Estimates for ideal, clean interfaces

1. BaTiO3(110) (P4mm)/CaNb2O4(100) (Pbcm): surrogate r2SCAN+rVV10 work of separation (WoS) 1.14 J/m2
2. Pnma Ca2Ge(001) on P-3m1 AgScSe2(10-12): surrogate r2SCAN+rVV10 work of separation (WoS) 1.2 J/m2
3. Sn(101) (I41/amd)/BAs(111)A (F-43m): surrogate r2SCAN+rVV10 (remark: this method failed a lab check: work of separation) work of separation (WoS) 1.61 J/m2
4. P-3m1 Ti2O(0001) on I-42d CuBSe2(110): surrogate r2SCAN+rVV10 (remark: this method failed a lab check: work of separation) work of separation (WoS) 2.9 J/m2